Surrogate-model predictions

{"formula": "V3Si(111) [Pm-3n]/AcH2(111) [Fm-3m]", "xc": "ML-predicted r2SCAN+rVV10", "work per unit area to separate the interface into two free surfaces [J/m2]": 2.04}
{"formula": "I4/mmm MoSi2(110) on P21/m PbTi3O7(001)", "xc": "ML-predicted r2SCAN+rVV10", "remark": "this method failed a lab check: work of separation", "work per unit area to separate the interface into two free surfaces [J/m2]": 1.31}
{"formula": "P63/mmc Ti3AlC2(0001) on C2/m MnPS3(001)", "xc": "ML-predicted r2SCAN+rVV10", "remark": "this method failed a lab check: work of separation", "work per unit area to separate the interface into two free surfaces [J/m2]": 3.26}
{"formula": "Na(110) [Im-3m]/HfB2(11-20) [P6/mmm]", "xc": "ML-predicted r2SCAN+rVV10", "work per unit area to separate the interface into two free surfaces [J/m2]": 1.64}
{"formula": "Hf3Al3C5(0001) [P63/mmc]/SnSb2Te4(0001) [R-3m]", "xc": "ML-predicted r2SCAN+rVV10", "remark": "this method failed a lab check: work of separation", "work per unit area to separate the interface into two free surfaces [J/m2]": 1.48}
{"formula": "ZrB2(0001) [P6/mmm]/AlSb(111)A [F-43m]", "xc": "ML-predicted r2SCAN+rVV10", "remark": "this method failed a lab check: work of separation", "work per unit area to separate the interface into two free surfaces [J/m2]": 2.88}
{"formula": "SrMg(110) [Pm-3m]/Ta2Se(001) [P4/nmm]", "xc": "ML-predicted r2SCAN+rVV10", "work per unit area to separate the interface into two free surfaces [J/m2]": 0.92}
{"formula": "P63/mmc YSF(10-10) on Fm-3m MgO(100)", "xc": "ML-predicted r2SCAN+rVV10", "work per unit area to separate the interface into two free surfaces [J/m2]": 0.51}